Estimated by a model fitted to DFT

| Crystal | System | Functional | Result |
|---|---|---|---|
| rutile TiO2 | complex of a Cr_i interstitial and a Mn_i interstitial | surrogate HSE06 | complex binding energy, Cr_i(+3) + Mn_i(+2) → Cr_i–Mn_i(+5) 0.09 eV |
| zinc-blende GaP | In on Ga's site next to Y on Ga's site | ML-predicted HSE06 | binding energy for all-neutral constituents -0.02 eV |